Surrogate-model predictions

HfRu(110) grown on CaMg2As2(10-11) by ML-r2SCAN+rVV10 (remark: this method failed a lab check: work of separation) => ideal work of separation (W_sep) 1.35 J/m2
Pt2B(10-10) grown on Ti3O(0001) by ML-r2SCAN+rVV10 => ideal work of separation (W_sep) 5.57 J/m2
Mg(0001) on a Ti-terminated PbTiO3(100) substrate by ML-r2SCAN+rVV10 (remark: this method failed a lab check: a work of adhesion's change between two substrates) => separation work 1.35 J/m2
Pm-3m ThTe(111) on P63mc GaN(10-10) by ML-r2SCAN+rVV10 (remark: this method failed a lab check: work of separation) => ideal work of separation (W_sep) 2.54 J/m2
FeNi(100) grown on Ag2F(10-10) by ML-r2SCAN+rVV10 => ideal work of separation (W_sep) 2.87 J/m2
YSe(100) grown on Ni3P(100) by ML-r2SCAN+rVV10 => ideal work of separation (W_sep) 2.4 J/m2
P21/m NbSe3(001) on Fm-3m Pd(100) by ML-r2SCAN+rVV10 => ideal work of separation (W_sep) 1.95 J/m2
Pd2Ge(10-10) grown on Co2MnSi(111) by ML-r2SCAN+rVV10 => ideal work of separation (W_sep) 3.9 J/m2
RbH(100) grown on Tl2PtCl6(100) by ML-r2SCAN+rVV10 => ideal work of separation (W_sep) 0.37 J/m2
Ag2F(10-10) grown on InGaO3(11-20) by ML-r2SCAN+rVV10 (remark: this method failed a lab check: work of separation) => ideal work of separation (W_sep) 1.35 J/m2
SmRh(100) grown on GaSb(110) by ML-r2SCAN+rVV10 (remark: this method failed a lab check: work of separation) => ideal work of separation (W_sep) 2.62 J/m2
Ir(111) grown on AlF3(10-11) by ML-r2SCAN+rVV10 (remark: this method failed a lab check: work of separation) => ideal work of separation (W_sep) 0.57 J/m2
Cu(111) on a CdF2(111) substrate by ML-r2SCAN+rVV10 (remark: this method failed a lab check: a work of adhesion's change between two substrates) => separation work 0.76 J/m2
Mo2GaC(0001) grown on LiI(100) by ML-r2SCAN+rVV10 (remark: this method failed a lab check: work of separation) => ideal work of separation (W_sep) 1.01 J/m2
V3Ge(100) grown on ThGe(100) by ML-r2SCAN+rVV10 => ideal work of separation (W_sep) 2.49 J/m2
Im-3m Cr(110) on C2/c YNbO4(22-1) by ML-r2SCAN+rVV10 (remark: this method failed a lab check: work of separation) => ideal work of separation (W_sep) 1.93 J/m2
NiAl(110) on Si-ended V3Si(111) (A15 structure) by ML-r2SCAN+rVV10 (remark: this method has passed no lab check, and failed one on pairs that react) => separation work 3.33 J/m2
ScAl3(100) grown on Nb(111) by ML-r2SCAN+rVV10 => ideal work of separation (W_sep) 3.56 J/m2
Ga(111) grown on NaO(10-10) by ML-r2SCAN+rVV10 (remark: this method failed a lab check: work of separation) => ideal work of separation (W_sep) 1.25 J/m2
Er(10-10) grown on rhombohedral LaAlO3(01-12) by ML-r2SCAN+rVV10 (remark: this method failed a lab check: work of separation) => ideal work of separation (W_sep) 2.13 J/m2
Ti3Al(0001) grown on LiNbO2(0001) by ML-r2SCAN+rVV10 (remark: this method failed a lab check: work of separation) => ideal work of separation (W_sep) 1.02 J/m2
Ni2Si(001) grown on Na(110) by ML-r2SCAN+rVV10 => ideal work of separation (W_sep) 1.65 J/m2
Ir3Si(001) grown on TiSi(110) by ML-r2SCAN+rVV10 => ideal work of separation (W_sep) 4.74 J/m2
Ta2C(0001) grown on ScGe2(010) by ML-r2SCAN+rVV10 => ideal work of separation (W_sep) 4.71 J/m2
LaRh(010) grown on PbSe(110) by ML-r2SCAN+rVV10 (remark: this method failed a lab check: work of separation) => ideal work of separation (W_sep) 1.23 J/m2
Al(111) grown on BaSnF6(10-10) by ML-r2SCAN+rVV10 (remark: this method failed a lab check: work of separation) => ideal work of separation (W_sep) 0.7 J/m2
Cs2S(100) grown on GeAsSe(001) by ML-r2SCAN+rVV10 => ideal work of separation (W_sep) 0.31 J/m2
Er(0001) grown on Bi(01-12) by ML-r2SCAN+rVV10 => ideal work of separation (W_sep) 2.26 J/m2
RuAl(100) grown on LiO(10-12) by ML-r2SCAN+rVV10 (remark: this method failed a lab check: work of separation) => ideal work of separation (W_sep) 6.34 J/m2
ZrTe2(0001) grown on ThNi2(0001) by ML-r2SCAN+rVV10 => ideal work of separation (W_sep) 1.87 J/m2
LaZn(110) grown on TiO(20-1) by ML-r2SCAN+rVV10 => ideal work of separation (W_sep) 1.73 J/m2
PrH2(111) grown on LaYO3(110) by ML-r2SCAN+rVV10 (remark: this method failed a lab check: work of separation) => ideal work of separation (W_sep) 1.02 J/m2